{"compound": "amorphous Y83Cu17 oxide", "method": "ML-r²SCAN+rVV10", "remark": "a learned potential made the glass", "density [g/cm³]": 5.23}
{"compound": "interface of β-Al1.25In0.25Ga0.5O3 with β-(AlxGa1−x)2O3 (x = 0.625) grown on β-In0.25Ga1.75O3(001)", "method": "an ML model of a dielectric-dependent hybrid + SOC", "remark": "this method failed a lab check", "hole barrier from the first layer into the second [eV]": -0.02}
{"compound": "triclinic Fe4W4BrClOF6", "space_group": "No. 2", "method": "ML-r²SCAN+rVV10", "mean electron mass [electron masses]": 4.9}
{"compound": "Ba2Nb5O9 (001)/ErMg (110) interface", "method": "ML-r²SCAN+rVV10", "remark": "this method failed a lab check", "work of separation [J/m²]": 1.93}
{"compound": "orthorhombic CaGaSb", "space_group": "No. 63", "system": "(310) slab", "method": "ML-r²SCAN+rVV10", "surface energy [J/m²]": 0.66}
{"compound": "tetragonal ZnGa8Al5", "space_group": "No. 82", "system": "(121) slab", "method": "ML-r2SCAN", "work function [eV]": 4.21}
{"compound": "1L MoS2 supported on As (0001)", "method": "ML-r²SCAN+rVV10", "unrelaxed work of separation [J/m²]": 0.28}
{"compound": "BaY2Si2O7F2", "space_group": "P-1", "system": "interstitial H, in the growth that favours it most", "method": "ML-r²SCAN with HSE06 band edges", "remark": "further charges may be stable", "formation energy with Fermi level in mid gap [eV]": 1.44}
{"compound": "Fm-3m Li2Se(111) on I-42m Zr3GeO8(001)", "method": "ML-r²SCAN+rVV10 with HSE06 band edges", "valence offset (film less substrate) [eV]": 2.98}
{"compound": "monoclinic Li6Zn4In2Si4TeS15", "space_group": "No. 8", "system": "absolute temperature 300 K", "method": "ML-r2SCAN", "isotopically pure lattice thermal conductivity [W/(m K)]": 0.98}
{"compound": "ScPd2Pt5", "space_group": "I4/mmm", "method": "ML-r2SCAN", "shear modulus [GPa]": 77}
{"compound": "trigonal AlSiTe3", "space_group": "No. 162", "system": "(0001) slab", "method": "ML-r²SCAN+rVV10", "ionization potential [eV]": 5.59}
{"compound": "Ti11NbBiO26", "space_group": "Pmm2", "method": "ML-r²SCAN+U", "shear modulus [GPa]": 61}
{"compound": "cubic Y2BeS4", "space_group": "No. 227", "system": "absolute temperature 300 K", "method": "ML-r2SCAN", "isotopically pure lattice thermal conductivity [W/(m K)]": 5.7}
{"compound": "SrBi2Nb2O9", "space_group": "Cmc21", "system": "Nb vacancy", "method": "ML-r²SCAN with HSE06 band edges", "remark": "further charges may be stable", "transition level above valence band (+1/0) [eV]": 0.89}
{"compound": "rhombohedral Hf2Ti3CO12", "space_group": "No. 166", "method": "ML-r2SCAN", "mean lattice thermal conductivity with one isotope of each element at 300 K by the Boltzmann equation in r2SCAN [W/(m K)]": 2.71}